# Approximate values from a learned model for materials that may not exist (not calculations)

Al2GaFe5Ge4B (space group R-3), (10-11) surface
functional: ML-r2SCAN
surface energy: 1.3 J/m²

FrBa13Y2In4O8 (space group Fm-3m)
functional: ML-r2SCAN+rVV10
shear modulus: 21 GPa